ML estimates for possibly hypothetical materials (not first-principles results):

AlReSi in Fdd2, temperature: 300 | ML-r²SCAN | mean lattice thermal conductivity with one isotope of each element at 300 K by the Boltzmann equation in r2SCAN 17.2 W/(m K)
Fd-3m Si(110) on I-42d CuInSe2(101) | ML-r²SCAN+rVV10 with HSE06 band edges | valence offset (film less substrate) 0.20 eV
amorphous aluminum silicon boron oxide (Al0.55Si0.25B0.2O1.625) | ML-r²SCAN+rVV10 (remark: a learned potential made the glass) | Young's modulus 94 GPa
a-IGZO (In:Ga:Zn = 40:30:30) | ML-r²SCAN+rVV10 (remark: a learned potential made the glass) | Young's modulus 104 GPa